Within ML-DD-RSH-CAM, hydrogen at an interstitial site (H_i) in Cd3SiO5 (space group P4/nmm) (remark: further charges may be stable) is found to have a charge-state transition level (+/0) referenced to the VBM of 3.69 eV.
A native selenium interstitial (Se_i) in ordered ZnTe0.75Se0.25 (space group P-43m) was studied in ML-r²SCAN+rVV10 with HSE06 band edges (remark: further charges may be stable), where its charge-state transition level (+/0) referenced to the VBM equals 0.12 eV.
A substitutional chromium impurity at the gallium site (Cr_Ga) in ordered Ga0.5Al0.5N (space group Pmc2_1) was studied in ML-HSE06 (remark: further charges may be stable), where its charge-state transition level (+/0) referenced to the VBM equals 2.36 eV.
Within ML-HSE06, a substitutional antimony impurity at the germanium site (Sb_Ge) in CaMgGe (space group Pnma) (remark: further charges may be stable) is found to have a charge-state transition level (+/0) referenced to the VBM of 0.27 eV.
A substitutional lanthanum impurity at the strontium site (La_Sr) in SrO (space group Fm-3m) was studied in ML-r²SCAN with HSE06 band edges (remark: further charges may be stable), where its charge-state transition level (+/0) referenced to the VBM equals 4.79 eV.
A substitutional gadolinium impurity at the sodium site (Gd_Na) in NaVWO6 (space group Cm) was studied in ML-DD-RSH-CAM (remark: further charges may be stable; 4f levels left out), where its charge-state transition level (+/0) referenced to the VBM equals 4.33 eV.
Within ML-HSE06, the selenium vacancy (V_Se) in Sr6SeO5 (space group C2/m) (remark: further charges may be stable) is found to have a charge-state transition level (+/0) referenced to the VBM of 3.22 eV.
A substitutional antimony impurity at the tin site (Sb_Sn) in Ag2MgSnS4 (space group I-42m) was studied in ML-r²SCAN+rVV10 with HSE06 band edges (remark: further charges may be stable), where its charge-state transition level (+/0) referenced to the VBM equals 1.06 eV.